Estimates, from a fitted model

Columns: ML-estimated room-temperature thermal conductivity [W/(m K)]; ML-estimated point of fusion [K]
ZnSiP₀.₄₃As₁.₅₇: 9.2 1384
Cr₄Pb₃O₉: 2.58 1802
NaCo(WO₄)₂: 2.36 1395
Ba₂AlF₇: 2.16 1263
ordered Si₀.₂₅Sn₀.₇₅Cd₂: 16.6 605
Ag₃SiP₇: 1.60 1130
Ca₀.₇Sr₀.₃F₂: 4.05 1556
YMnTeO: 2.78 1810
SrCd4Se5 (I-4): 1.44 1414
Pt₂Ge₀.₄₅P₀.₅₅: 17.4 1346
VI: 3.18 1254
BeAl1.98Cr0.02O4: 28.6 2227
MoAg2: 33.9 1424
ZnTe0.92Se0.08: 6.4 1492
SnAg₃I₇: 0.285 588
orthorhombic perovskite TbGaO₃: 5.7 2071
K₃LaBi₂: 0.97 1110
Na₆PrCo₄ (#15): 16.7 654
Ca₂.₉₅Fe₀.₀₅Al₂Si₃Cu₁₂H₀.₂₈: 26.8 1263
Ag3Sn2F7: 0.52 580
Ba₃Ga₁₀Se₁₈: 0.64 1293
CePS₂O (#129): 1.49 1408
TmCo₄Ga: 14.0 1555
InAg3S4: 2.96 995
Ga3Ag3SiO8: 1.67 1358
BiCsO₂: 1.10 1023
GdGa₄Si₁₂: 14.5 1091
Mn3Zr2S7: 1.90 1526
TiY2S5: 1.59 1679
SnGeO4 (I41/amd): 29.2 1751
Ba₀.₁₈Sr₀.₈₂SnO₃: 3.24 2080
SnRu₃S₇: 6.6 1411